Estimates for ideal, clean interfaces

compound & method & remark & interface separation energy [J m⁻²] \\
\hline
Pm-3m Ca3SnO(110) on Cmcm InI(010) & surrogate r²SCAN+rVV10 & - & 0.8 \\
Pnnm Pd$_{2}$B(101) on a Pnma CaZrO$_{3}$(100) substrate & surrogate r²SCAN+rVV10 & this method failed a lab check: work of separation & 1.3 \\
P63/mmc Co(10-10) on P6222 NbGe2(10-10) & surrogate r²SCAN+rVV10 & - & 3.4 \\
Fm-3m TiC(100) on F-43m LiAlSi(100) & surrogate r²SCAN+rVV10 & this method failed a lab check: work of separation & 2.3 \\